Estimates, from a fitted model

For each compound: ML-estimated band gap energy [eV]; ML-estimated highest zone-center phonon frequency [cm⁻¹]
Rb4Ge3Nd6O17 | 4.83 759
LiNd2IrS6 | 1.34 405
AlH9N3Br3 | 5.29 2903
CuW0.95Te0.05O4 | 2.37 925
VOI | 1.71 593
Ba3Sr2Hg3Ge3S14 | 2.87 429
LiAl0.1Ga0.9O2 | 5.58 749
Ba0.05InAg0.95GeS4 | 2.60 402
BaY3AlCuO8 | 2.60 792
Al0.32Ga0.32In0.13Au0.23N | 2.08 846
Ag4CdSi2O7 | 2.50 964
Sr1.8Ba0.2Nb2O7 | 3.87 869
Bi7Cl11O5 | 3.19 534
MgGa4NiO8 | 4.08 757
B0.25Ga0.75N | 3.99 934
K8S7O25 | 7.57 1217
SiN0.8O0.2F | 6.99 1162
In3Cu3Hg2S8 [F-43m] | 1.11 330
Mg0.997Bi0.003O | 7.19 409
K0.94F0.06BrO3 | 5.14 808
Sr3MoSmInSe8 | 1.39 281
Ca2GaPdO5 [Cmc21] | 2.05 728
ScH3 [P-3c1] | 2.40 1617
YCuSn3Ir2Se5 | 0.67 239
KSbTe2 | 0.50 161
Zn0.4Mg0.6O | 5.32 589
Eu5Al4S9.98Se0.02 | 2.04 435
Hg2Mn2O7 | 1.73 819
LiLaSiO0.2S3.8 | 3.81 607
Co(GeP)3 [P21] | 0.91 400
NbAg2I3O11 | 2.87 865
Tl2GaTe4Bi | 0.48 181